AsBaMnP [I2_12_12_1] was studied in ML-r2SCAN, where its longitudinal elastic wave velocity (v_l) equals 3.88 km/s.
CuSbSe [Pmn21] was studied in ML-r2SCAN, where its longitudinal elastic wave velocity (v_l) equals 3.82 km/s.
Within ML-r2SCAN, Al4Ru4Sb [I4/mmm] is found to have a longitudinal elastic wave velocity (v_l) of 6.47 km/s.
Al10Ca3O20OsSr [P1] was studied in ML-r2SCAN, where its longitudinal elastic wave velocity (v_l) equals 7.13 km/s.
Nb4SbC2As [P-6m2] was studied in ML-r2SCAN, where its longitudinal elastic wave velocity (v_l) equals 6.42 km/s.
Within ML-r2SCAN+rVV10, NiSe6SnY2 [P1] is found to have a longitudinal elastic wave velocity (v_l) of 3.76 km/s.
Within ML-r2SCAN+rVV10, As4Mg4P2Rh4Sr [P4mm] is found to have a longitudinal elastic wave velocity (v_l) of 5.09 km/s.
Ga2In4Sr [Cmmm] was studied in ML-r2SCAN, where its longitudinal elastic wave velocity (v_l) equals 3.03 km/s.
F7Sr2V [P2_1/c] was studied in ML-r2SCAN+U, where its longitudinal elastic wave velocity (v_l) equals 5.21 km/s.
Ga4Ge3O12 [I-43d] was studied in ML-r2SCAN, where its longitudinal elastic wave velocity (v_l) equals 5.97 km/s.
Within ML-r2SCAN+U, BaF8YZr2 [P-1] is found to have a longitudinal elastic wave velocity (v_l) of 4.74 km/s.
CoGaVZn [Pmmm] was studied in ML-r2SCAN, where its longitudinal elastic wave velocity (v_l) equals 5.53 km/s.
Cu2La2NiV2Y2 [P-3m1] was studied in ML-r2SCAN, where its longitudinal elastic wave velocity (v_l) equals 3.94 km/s.
Within ML-r2SCAN, As2KTi2 [I4/mmm] is found to have a longitudinal elastic wave velocity (v_l) of 4.30 km/s.
Bi3Se3Sn5Sr6Te4 [I4/mmm] was studied in ML-r2SCAN+rVV10, where its longitudinal elastic wave velocity (v_l) equals 3.50 km/s.
Cu3(AsF6)F6 [Im-3m] was studied in ML-r2SCAN, where its longitudinal elastic wave velocity (v_l) equals 6.14 km/s.
Ge7MoO32Zr8 [I-4] was studied in ML-r2SCAN, where its longitudinal elastic wave velocity (v_l) equals 7.55 km/s.
Ni6V5W [Cmmm] was studied in ML-r2SCAN, where its longitudinal elastic wave velocity (v_l) equals 6.09 km/s.
AlSc6Ta5 [Immm] was studied in ML-r2SCAN, where its longitudinal elastic wave velocity (v_l) equals 4.37 km/s.
C6H9Br6NdS9 [P-1] was studied in ML-r2SCAN+rVV10, where its longitudinal elastic wave velocity (v_l) equals 2.71 km/s.
FeGe2NiPd2 [I-42d] was studied in ML-r2SCAN, where its longitudinal elastic wave velocity (v_l) equals 4.75 km/s.
Within ML-r2SCAN, Ga4InRu5 [P4/mmm] is found to have a longitudinal elastic wave velocity (v_l) of 5.62 km/s.
CoIr16Si15 [Cm] was studied in ML-r2SCAN, where its longitudinal elastic wave velocity (v_l) equals 5.24 km/s.
Within ML-r2SCAN, Fe6Ga9Sc7Zn4 [R-3m] is found to have a longitudinal elastic wave velocity (v_l) of 5.23 km/s.
ZrTaCo2 [Pmn21] was studied in ML-r2SCAN, where its longitudinal elastic wave velocity (v_l) equals 4.74 km/s.
Within ML-r2SCAN, Ni2Sc5Se [Amm2] is found to have a longitudinal elastic wave velocity (v_l) of 5.31 km/s.
CaSr2Ti [P4mm] was studied in ML-r2SCAN, where its longitudinal elastic wave velocity (v_l) equals 3.54 km/s.
Within ML-r2SCAN, Au7Cu7Ga2Mg7Mn8 [P1] is found to have a longitudinal elastic wave velocity (v_l) of 4.13 km/s.
Within ML-r2SCAN, Hf5Sb2V [I4/mcm] is found to have a longitudinal elastic wave velocity (v_l) of 4.13 km/s.
AlNb5 [P4/mmm] was studied in ML-r2SCAN, where its longitudinal elastic wave velocity (v_l) equals 5.51 km/s.
Within ML-r2SCAN, B3Ni4 [R-3m] is found to have a longitudinal elastic wave velocity (v_l) of 7.09 km/s.
HfPd2Sr [P4/mmm] was studied in ML-r2SCAN, where its longitudinal elastic wave velocity (v_l) equals 3.73 km/s.